Estimates, from a fitted model

Columns: ML-estimated Debye characteristic temperature [K]; ML-estimated bulk modulus [GPa]; ML-estimated T_m [K]
Lu₄RuTl is 190 80 1460
Nb₀.₇₄Ti₀.₂₆S₂ is 320 59 1501
PScZr is 410 109 2298
CeSn₃Ta is 210 84 1609
K₀.₀₈Li₀.₉₂FeO₂ is 570 133 1455
Mn0.5375Ce1.6125Ir5Al2 is 240 187 1843
La₀.₉Y₀.₁NiSi is 270 97 1506
RhSbSr is 240 70 1547
V2Pt is 380 237 1973
LuP₂Pd₄ is 250 155 1474
As₁₂Ni₄Pr is 340 111 1245
Co1.23Ni0.02Ge is 410 165 1281
Re₀.₁₄Ir₀.₈₆ is 420 357 2733
Au₀.₁₇Pd₀.₈₃Se₂ is 210 48.4 937
Co₂OSn₄ is 280 115 1109
As₂Fe₂Pb [I4/mmm, No. 139] is 220 58 1084
Zn₀.₉Ga₂.₁Rh [P4₂/mnm, No. 136] is 320 114 1122
GeS₄Zn₂ is 320 53 1314
Mg₆MnSm₂ is 280 44.7 995
GeNbRh₂ is 270 215 1796
Nb₀.₃Ti₀.₆₉Cr₁.₈₀₉Mn₀.₂₀₁ is 490 189 1751
MnSn₂Yb is 220 56 1186
LaPSn is 270 68 1584
Ge₂PdPt is 280 154 1207